Estimates for ideal, clean interfaces

Q: What does ML-estimated r²SCAN+rVV10 give for hexagonal TiSe(10-10) covered by tetragonal NbAs(001)?
A: The interfacial work of separation is 3.3 J/m².

Task: estimate the ML-estimated r²SCAN+rVV10 result for orthorhombic BaZnF4(110) covered by CuAu-type NbIr(110) (remark: this method failed a lab check: work of separation).
Answer: interfacial work of separation 1.6 J/m²

Task: estimate the ML-estimated r²SCAN+rVV10 result for the Cu(001)–Ru-terminated RuSi(111) interface (remark: this method has passed no lab check, and failed one on pairs that react).
Answer: interfacial work of separation 3.2 J/m²

Q: What does ML-estimated r²SCAN+rVV10 give for Cmcm Hf3AlN(010) on P4/mmm NbRu(111)?
A: The interfacial work of separation is 4.6 J/m².

Q: What does ML-estimated r²SCAN+rVV10 give for hexagonal NbAu2(10-10) covered by CsCl-type YbPd(111)?
A: The interfacial work of separation is 3.2 J/m².

Q: What does ML-estimated r²SCAN+rVV10 give for cubic Ir(111) covered by monoclinic TaSe3(10-1)?
A: The interfacial work of separation is 1.1 J/m².

Task: estimate the ML-estimated r²SCAN+rVV10 result for body-centered cubic Ag3PO4(110) covered by monoclinic Nb2Se3(10-1) (remark: this method failed a lab check: work of separation).
Answer: interfacial work of separation 0.6 J/m²

Q: What does ML-estimated r²SCAN+rVV10 give for P-3m1 PtSe2(0001) on Pm-3m TiIr3(110)?
A: The interfacial work of separation is 2 J/m².

Task: estimate the ML-estimated r²SCAN+rVV10 result for cubic CsPbF3(110) covered by cubic CoSi2(110) (remark: this method failed a lab check: work of separation).
Answer: interfacial work of separation 0.9 J/m²

Q: What does ML-estimated r²SCAN+rVV10 give for tetragonal Mo3B2(201) covered by cubic YMg(110)?
A: The interfacial work of separation is 3.3 J/m².

Task: estimate the ML-estimated r²SCAN+rVV10 result for Pnnm RuSb2(110) on Cmc21 Si2N2O(010).
Answer: interfacial work of separation 1.1 J/m²

Task: estimate the ML-estimated r²SCAN+rVV10 result for hexagonal Tm(10-10) covered by tetragonal Pt3Ge(211).
Answer: interfacial work of separation 4.6 J/m²

Task: estimate the ML-estimated r²SCAN+rVV10 result for cubic ScS(100) covered by cubic TiN(100).
Answer: interfacial work of separation 0.8 J/m²

Q: What does ML-estimated r²SCAN+rVV10 give for trigonal BaMg2P2(0001) covered by tetragonal Ta2Ni(101) (remark: this method failed a lab check: work of separation)?
A: The interfacial work of separation is 3 J/m².

Q: What does ML-estimated r²SCAN+rVV10 give for Cmcm ScGe(010) on I4/mmm TaNi2(110)?
A: The interfacial work of separation is 3.2 J/m².

Q: What does ML-estimated r²SCAN+rVV10 give for P-3m1 Ho2O2Se(0001) on C2/m MnPS3(001)?
A: The interfacial work of separation is 0.4 J/m².

Task: estimate the ML-estimated r²SCAN+rVV10 result for rhombohedral KHoS2(0001) covered by trigonal TiSe2(0001) (remark: this method failed a lab check: work of separation).
Answer: interfacial work of separation 0.3 J/m²

Q: What does ML-estimated r²SCAN+rVV10 give for cubic perovskite RbGeI3(100) covered by tetragonal AgLaOS(001)?
A: The interfacial work of separation is 0.6 J/m².

Q: What does ML-estimated r²SCAN+rVV10 give for Y(0001) on Li-ended LiAlO2(101) (γ-LiAlO2 structure) (remark: this method failed a lab check: a work of adhesion's change between two substrates)?
A: The interfacial work of separation is 1 J/m².

Task: estimate the ML-estimated r²SCAN+rVV10 result for cubic RbBr(100) covered by cubic Ge(100).
Answer: interfacial work of separation 0.3 J/m²

Task: estimate the ML-estimated r²SCAN+rVV10 result for P-31m Ta2N(10-10) on R-3c LaAlO3(10-14) (remark: this method failed a lab check: work of separation).
Answer: interfacial work of separation 1.9 J/m²

Task: estimate the ML-estimated r²SCAN+rVV10 result for monoclinic BiSe2(100) covered by tetragonal Ta2B(001) (remark: this method failed a lab check: work of separation).
Answer: interfacial work of separation 3.3 J/m²

Q: What does ML-estimated r²SCAN+rVV10 give for C49 ZrSi2(001) covered by hexagonal Zr(10-10)?
A: The interfacial work of separation is 3.4 J/m².

Task: estimate the ML-estimated r²SCAN+rVV10 result for orthorhombic AlO2H(100) covered by rhombohedral NaRhO2(10-14).
Answer: interfacial work of separation 0.8 J/m²

Task: estimate the ML-estimated r²SCAN+rVV10 result for cubic AgCl(100) covered by tetragonal WB(112) (remark: this method failed a lab check: work of separation).
Answer: interfacial work of separation 1.3 J/m²

Task: estimate the ML-estimated r²SCAN+rVV10 result for cubic Rb2O(110) covered by tetragonal TaO2(110) (remark: this method failed a lab check: work of separation).
Answer: interfacial work of separation 1.5 J/m²

Q: What does ML-estimated r²SCAN+rVV10 give for cubic Y2Ti2O7(110) covered by cubic ScPd3(110) (remark: this method failed a lab check: work of separation)?
A: The interfacial work of separation is 1.4 J/m².

Q: What does ML-estimated r²SCAN+rVV10 give for cubic YN(100) covered by CsCl-type TiTc(110) (remark: this method failed a lab check: work of separation)?
A: The interfacial work of separation is 2 J/m².

Q: What does ML-estimated r²SCAN+rVV10 give for the Na(110)–NaF(001) interface (remark: this method failed a lab check: a work of adhesion's change between two substrates)?
A: The interfacial work of separation is 0.2 J/m².

Task: estimate the ML-estimated r²SCAN+rVV10 result for Cmc21 Ca3Ti2O7(100) on I-42m Cu2CdSnS4(001).
Answer: interfacial work of separation 0.8 J/m²

Q: What does ML-estimated r²SCAN+rVV10 give for tetragonal BaNb7O9(001) covered by rock-salt NbN(100)?
A: The interfacial work of separation is 1.2 J/m².

Task: estimate the ML-estimated r²SCAN+rVV10 result for cubic TlBr(110) covered by tetragonal Ta2B(001) (remark: this method failed a lab check: work of separation).
Answer: interfacial work of separation 1.3 J/m²